Task: estimate the ML model of an optimally tuned hybrid result for orthorhombic Gd₂O₅Ti.
Answer: predicted band gap E_g 5.93 eV

Task: estimate the ML-DFT-HSE06 result for Dy₂HfO₅ [Cmcm] (remark: 4f levels left out).
Answer: predicted band gap E_g 5.78 eV